Estimates, from a fitted model

compound | ML-estimated band gap [eV]
Ho₂AlZnP₃O₁₃ 6.56
Ba<sub>2</sub>CdSb<sub>2</sub> 0.75
Ag2Se0.9S0.1 0.49
Li<sub>2</sub>CdSnTe<sub>4</sub> 1.13
Ba3CaCoO6 1.53
Rb<sub>0.9</sub>K<sub>0.1</sub>I 5.71
orthorhombic Pr<sub>2</sub>ZrS<sub>5</sub> (space group Pnma) 1.78
AgNaSe4 1.64
BeGeP<sub>2</sub> 1.83
Cu<sub>2</sub>ZnSn<sub>0.89</sub>Si<sub>0.11</sub>O<sub>4</sub> 1.66
RbNdZn<sub>2</sub>I<sub>2</sub>O<sub>3</sub> 4.54
CH6NGeBr3 2.85
LiAg<sub>7</sub>Se<sub>4</sub> 0.58
CaNd<sub>2</sub>In<sub>6</sub>Sb<sub>6</sub>O<sub>28</sub> 3.82
BiSe<sub>0.9</sub>S<sub>0.1</sub>I 1.33
H<sub>7</sub>C<sub>2</sub>SePO<sub>3</sub> 4.34
Ge0.11ClIn0.89 2.10
Ca<sub>2</sub>PH<sub>4</sub>F<sub>13</sub> 10.65
Cd<sub>4</sub>In<sub>4</sub>Te<sub>9</sub>Se 1.32
Ni<sub>2</sub>Te<sub>7</sub>In<sub>4</sub> 0.71
BaZn<sub>2</sub>N<sub>2</sub> 1.42
Ga<sub>1.11</sub>Cu<sub>0.89</sub>Se<sub>2.65</sub> 1.37
HC3O3Cl 3.49
MgFe<sub>4</sub>SnO<sub>8</sub> 1.63
rhombohedral Bi<sub>1.98</sub>Sn<sub>0.02</sub>Te<sub>2</sub>S (space group R-3m) 0.30
K<sub>2</sub>Pd<sub>2</sub>Se<sub>2</sub>O<sub>11</sub> 1.84
SmSbO<sub>4</sub> (samarium orthoantimonate) 4.13
Ti0.9Bi0.1O2 3.07
Rb2SrCr2S8 (space group R-3m) 1.45
Rb<sub>4</sub>BiAs<sub>3</sub>Se<sub>7</sub> 1.08
In0.75Ga0.25S3 2.41
CoAl(SrO<sub>3</sub>)<sub>2</sub> 1.16